Properties predicted by machine learning (not first-principles results):

ML-r2SCAN meta-GGA run on orthorhombic Mn3Sn2P3Ir3Rh10 in Pnma finished: transverse contraction ratio = 0.319
ML-r²SCAN+rVV10 run on tetragonal VSrSi in P4/nmm finished: transverse contraction ratio = 0.216
ML-r2SCAN meta-GGA run on tetragonal BiInLa6 in P4/mmm finished: transverse contraction ratio = 0.264
ML-r2SCAN meta-GGA run on cubic PdRuNb6 in Pm-3 finished: transverse contraction ratio = 0.313
ML-r2SCAN meta-GGA run on ZrNiZnIn in F-43m finished: transverse contraction ratio = 0.329
ML-r2SCAN meta-GGA run on orthorhombic RhV2B2 in Pnnm finished: transverse contraction ratio = 0.265
ML-r²SCAN+U run on Ba2AcWO6 in C2/m finished: transverse contraction ratio = 0.369
ML-r2SCAN meta-GGA run on trigonal W9Co20Ta3 in P3m1 finished: transverse contraction ratio = 0.303
ML-r2SCAN meta-GGA run on hexagonal PbCuPr in P6_3/mmc finished: transverse contraction ratio = 0.251
ML-r2SCAN meta-GGA run on trigonal Ba3LaZn2B2Rh12 in P3m1 finished: transverse contraction ratio = 0.350
ML-r2SCAN meta-GGA run on tetragonal MnCa2Ge2OS6 in P-42_1m finished: transverse contraction ratio = 0.311
ML-r²SCAN+U run on tetragonal W4Sr3Ba9O24 in I-42m finished: transverse contraction ratio = 0.311
ML-r2SCAN meta-GGA run on tetragonal ZnHf2In3 in P4/mmm finished: transverse contraction ratio = 0.273
ML-r2SCAN meta-GGA run on rhombohedral Ag4MgCa2Sr in R-3m finished: transverse contraction ratio = 0.368
ML-r2SCAN meta-GGA run on hexagonal PdNi3 in P6_3/mmc finished: transverse contraction ratio = 0.341
ML-r2SCAN meta-GGA run on tetragonal PtRu8NiZn2Al2Mn2 in P4/mmm finished: transverse contraction ratio = 0.291